Neural-network predictions (not first-principles results).

GaTeBr (P2₁3) by ML-r²SCAN => electronic permittivity by r2SCAN 5.44
Ba₂IrAl₂ (C2/m) by ML-r²SCAN => bulk modulus 31.2 GPa
non-crystalline B₁₆Ge₂₀S₄₀Se₂₄ by ML-r2SCAN+rVV10 (remark: a learned potential made the glass) => Young's modulus 17.5 GPa
non-crystalline Ga₈Se₉₂ by an ML model of a learned potential => density 4.16 g/cm³
β-In0.5Ga1.5O3/β-AlIn0.5Ga0.5O3 on β-Ga2O3(−201) by an ML model of a dielectric-dependent hybrid + spin-orbit coupling (remark: this method failed a lab check) => electron barrier from the first layer into the second 0.45 eV
Th₃Cd₂N(041) surface (Cmmm) by ML-r²SCAN => work function 3.20 eV
InGaP₂(112) [zincblende (110)] deposited on CuInS₂(101) by ML-r2SCAN+rVV10 (remark: this method failed a lab check) => work of separation 1.00 J/m²
Y11Mg9Pt4 (Cmmm), (100) surface by ML-RPBE => adsorption energy of C by RPBE 1.54 eV
NiSi₂(110) contact to ML BiOI by ML-r2SCAN+rVV10 => unrelaxed work of separation 0.29 J/m²
Ge₀.₂₅Si₀.₇₅/Ge₀.₅Si₀.₅ (substrate: Si₀.₁₂₅Ge₀.₈₇₅(001)) by ML-HSE06 + spin-orbit coupling (remark: this method failed a lab check) => electron barrier from the first layer into the second 0.24 eV
ScAl₃N₄(010) [wurtzite (11-20)] deposited on YCuO₂(10-10) by ML-r2SCAN+rVV10 with HSE06 band edges => valence offset (film less substrate) -0.38 eV
Na₃NiHfV₃O₁₂ (Ia-3) by ML-r²SCAN => static dielectric constant 11.5
manganese disilicide (MnSi₂) (P6₂22), Mn–Si exchange defect, charge: 0 by ML-r²SCAN => energy to exchange two nearby atoms 3.60 eV
amorphous Sc41S34Si25 oxide by ML-r²SCAN (remark: a learned potential made the glass) => formation energy -2.95 eV/atom
Ni₃CoB₃(010) surface (Cmcm) by ML-r²SCAN => surface energy 2.28 J/m2
SnNb₂O(011) surface (Pnna) by ML-r²SCAN => surface energy 1.26 J/m2